ML estimates (not calculations).

crystal, space group, case, theory, defect formation energy [eV]
Sr₂ScMnO₆, "R-3, rhombohedral", "neutral O monovacancy (VO), O-rich chemical potentials", ML-r2SCAN+U, 0.39
La₄MgRh, "F-43m, cubic", "neutral Rh monovacancy (VRh), Rh-rich chemical potentials", ML-r2SCAN, 2.39